Properties predicted by machine learning for known or invented materials (not first-principles results).

We ran ML-DFT-r2SCAN on orthorhombic TiPt3 (space group Pmmn) and found that its maximum plasma frequency is 3.27 eV.
We ran ML-DFT-r2SCAN on SrMg6Ga2 (space group P4/mmm) and found that its solar absorptance at zero transmittance is 26.5 %.
When La6Ir2Sn (space group Immm) is calculated with ML-DFT-r2SCAN, the intensity reflection coefficient at 633 nm is 54.2 %.
We ran ML-r2SCAN+rVV10 on cubic Ar(110)/cubic K2O(110) and found that its closest atomic contact across the interface is 3.25 angstrom.
When Th2NiPd (space group Pmc21) is calculated with ML-DFT-r2SCAN, the −ε1/ε2 at 633 nm is 0.30.
When O4H5N9Zn (space group P21/c) is calculated with ML-r2SCAN+rVV10, the Poisson's ratio is 0.315.
When triclinic Al4Zn7Si4Au7 (space group P1) is calculated with ML-DFT-r2SCAN, the DOS at the Fermi level is 0.243 per eV per atom.
We ran ML-DFT-r2SCAN on tetragonal AgCo2PS4 (space group I-42m) (at 300 K) and found that its τ_median of heat-conducting phonons is 10.8 ps.